Surrogate-model predictions for possibly hypothetical materials:

[ML-r2SCAN+rVV10] I41md NbAs(101) on Pnma MoO3(100) (remark: this method failed a lab check): ideal work of separation (W_sep) = 1.72 J m⁻²
[ML-r2SCAN+rVV10] Li2Pb2Te3 (lithium lead telluride) (R-3m): electron band mass = 0.256 m_0
[ML-HSE06] ordered Ga0.5Al0.5Te (P-1), Al_Ga center (remark: further charges may be stable): (0/+1) charge transition level above the VBM = 0.01 eV
[ML-r2SCAN] Ta5As3P2O25 (P2_1/m): orientation-averaged linear expansion coefficient α(300 K) = 3.3 ppm/°C
[ML-r2SCAN, quasi-harmonic to first order] Zr-Nb-Al compound ZrNbAl6 (R-3m): r2SCAN-calculated average linear thermal expansivity at T = 300 K = 9.4 ppm/°C
[ML-r2SCAN with HSE06 band edges] GaN (0001) covered by PdSi (remark: this method failed a lab check): Schottky barrier Φ_n = 0.99 eV
[ML-PBEsol] HfGa2Ge (hafnium gallium germanide) (I4/mmm), (112) slab: γ_surf = 0.93 J m⁻²
[ML-r2SCAN with HSE06's shift] amorphous Si44Cu43Al13 oxide (remark: a learned potential made the glass; this method failed a lab check): predicted optical band gap E_g from the Tauc plot = 4.27 eV